Machine-learning estimates, not calculations

ML-estimated r2SCAN meta-GGA gives Mn diffusing interstitially in cubic gallium arsenide (F-43m, #216) (zinc-blende, charge state 0) a migration barrier of 0.43 eV.